Fe3MnBAs2 (P42/m, No. 84)
functional: ML-r²SCAN
F_vib including zero-point energy at 1000 K: -315 meV per atom